Surrogate-model predictions

{"compound": "4H-silicon carbide", "system": "missing C atom next to the K interstitial (v_C–K_i)", "method": "surrogate HSE06", "remark": "shallow levels aren't counted", "transition level above valence band (+2/+1) [eV]": 1.14}
{"compound": "alpha-gallium nitride", "system": "missing Ga atom next to a missing Ga atom (v_Ga–v_Ga)", "method": "ML-estimated HSE06", "remark": "shallow levels aren't counted", "transition level above valence band (-2/-3) [eV]": 2.5}